Estimated by a model fitted to DFT

surrogate r²SCAN+rVV10 run on ZnS(100) [F-43m] covered by AgScO2(0001) [R-3m] finished: work of separation = 1.99 J/m²